Estimates for ideal, clean interfaces

[ML-estimated r2SCAN+rVV10] orthorhombic ZrPtGe (001)/D03 Fe3Al (100): work of interfacial separation = 3.89 J m⁻²
[ML-estimated r2SCAN+rVV10] fcc Au (110)/cubic AuZn (110): work of interfacial separation = 2.37 J m⁻²
[ML-estimated r2SCAN+rVV10] tetragonal V5Si3 (101)/CaCu5-type ThIr5 (11-21): work of interfacial separation = 5.82 J m⁻²
[ML-estimated r2SCAN+rVV10] L12 NbRh3 (100)/rutile IrO2 (101): work of interfacial separation = 4.59 J m⁻²
[ML-estimated r2SCAN+rVV10] CuZn (110)/Li3PO4 (110) interface (remark: this method failed a lab check: a work of adhesion's change between two substrates): work of separation (WoS) = 0.48 J m⁻²
[ML-estimated r2SCAN+rVV10] Pnnm CrB4(101) on P4/mmm NbIr(100): work of interfacial separation = 4.14 J m⁻²
[ML-estimated r2SCAN+rVV10] In(101) on LiAlO2(100) (γ-LiAlO2 structure) (remark: this method failed a lab check: a work of adhesion's change between two substrates): work of separation (WoS) = 0.36 J m⁻²
[ML-estimated r2SCAN+rVV10] tetragonal PdHg (101)/hexagonal NbAu2 (10-11): work of interfacial separation = 2.57 J m⁻²
[ML-estimated r2SCAN+rVV10] Pu2C3-type Y2C3 (100)/tetragonal V3B2 (100): work of interfacial separation = 3.74 J m⁻²
[ML-estimated r2SCAN+rVV10] cubic CsH (100)/cubic CdSe (100): work of interfacial separation = 0.73 J m⁻²
[ML-estimated r2SCAN+rVV10] I4/mmm Y2BiO2(103) on Fm-3m NbN(100): work of interfacial separation = 1.45 J m⁻²
[ML-estimated r2SCAN+rVV10] ε-Cu15Si4 (110)/L12 NbIr3 (110): work of interfacial separation = 4.73 J m⁻²